formula	symmetry	system	theory	remark	result
NbHSeS (0001)	R3m	from the bulk band edges	ML-r2SCAN+rVV10	-	ionization energy 5.97 eV
NiGe(AlO3)2	R-3	-	ML-r2SCAN+U, with HSE06's ε∞	-	static permittivity 9.6
NaAlTe2 (10-10)	P3_121	from the bulk band edges	ML-DFT-HSE06	-	ionization energy 5.47 eV
BaMg5Sn2	Immm	-	ML-DFT-r2SCAN	-	bulk modulus 38.8 GPa
amorphous Sc0.6Zr0.4O1.7 on GaN	-	-	ML-r2SCAN with hybrid band edges	a learned potential made the glass; this method failed a lab check	electron barrier 1.56 eV
WO(V2O7)	C2/m	-	ML-DFT-HSE06	-	electronic permittivity 5.20
ScIrAl	Pnma	-	ML-DFT-r2SCAN	-	plasma frequency 3.66 eV
amorphous V2O5 on InGaAs2	-	-	ML-r2SCAN with hybrid band edges	a learned potential made the glass; this method failed a lab check	electron barrier 1.25 eV
ordered Zn0.2Mg0.8O (211)	Immm	from the bulk band edges	ML-DFT-HSE06	-	ionization energy 5.78 eV
CdS0.4375Se0.5625/In0.1875Al0.5625Ga0.25As0.5625Sb0.4375 (substrate: InAs(110))	-	-	ML-HSE06 + spin-orbit coupling	this method failed a lab check	hole barrier from the first layer into the second -1.24 eV
HgCd2BeSe4	P-1	-	ML-r2SCAN+rVV10	-	mean lattice thermal conductivity with one isotope of each element at 300 K by the Boltzmann equation in r2SCAN 1.23 W/(m K)
double perovskite Ca3WO6 (001)	-	from the bulk band edges	ML-DFT-HSE06	-	ionization energy 6.44 eV